Machine-learning estimates for real and hypothetical materials.

When La2CuAsS5 (Ima2) is calculated with ML-r2SCAN shifted to the HSE06 gap, the refractive index n (λ → ∞) is 2.76. When Sn4H8MgN2O8S (P-1) is calculated with ML-r2SCAN+rVV10 shifted to the HSE06 gap, the refractive index n (λ → ∞) is 1.94. We ran ML-r2SCAN+rVV10 shifted to the HSE06 gap on SrIn2O4 (Fd-3m) and found that its refractive index n (λ → ∞) is 1.89. When Rb6AsO5Cl (F-43m) is calculated with ML-r2SCAN+rVV10 shifted to the HSE06 gap, the refractive index n (λ → ∞) is 1.61. When C24H28Co2 (P-1) is calculated with ML-r2SCAN+rVV10 shifted to the HSE06 gap, the refractive index n (λ → ∞) is 1.88. We ran ML-r2SCAN+rVV10 shifted to the HSE06 gap on RbBBr4 (Cmcm) and found that its refractive index n (λ → ∞) is 1.72. We ran ML-r2SCAN shifted to the HSE06 gap on CrLaCa3O6 (R-3c) and found that its refractive index n (λ → ∞) is 1.98. We ran ML-r2SCAN shifted to the HSE06 gap on Gd2Zr2O7 (Pmm2) and found that its refractive index n (λ → ∞) is 2.04.